ML-r2SCAN+rVV10 with HSE06 band edges predicts that a film of cubic Si (100) on orthorhombic BaMgF4 (010) has a VBO (film − the substrate) of 6.25 eV.
ML-HSE06+SOC predicts that the Hg0.3125Zn0.4375Cd0.25S/SiGe (Ge content 6.25%) heterojunction on GaAs(001) (remark: this method failed a lab check) has a VBO (first layer − the second layer) of -1.02 eV.
ML-DFT-HSE06 predicts that Sr3CaZn4Si4 in P-6m2 has an estimated band gap of 0.00 eV.
ML-DFT-PBEsol gives In16CdGe7Se32 in I-4 an estimated band gap of 0.20 eV.
ML-r2SCAN with HSE06's shift predicts that amorphous Te24.4Hf6.9Zn3.1O65.6 (remark: a learned potential made the glass; this method failed a lab check) has an estimated Eg (Tauc) of 3.72 eV.
ML-r2SCAN+rVV10 with HSE06 band edges predicts that a film of cubic BaSe (100) on PtSe2O6 (010) (Pmna) has a VBO (film − the substrate) of 2.02 eV.
ML-r2SCAN+rVV10 with HSE06 band edges predicts that a bct In (101) contact on monoclinic YTaO4 (001) (remark: this method failed a lab check) has an n-type Schottky barrier of 0.83 eV.
ML-DFT-r2SCAN gives Ba2HfSnO6 in P21 a mh of 2.69 m₀.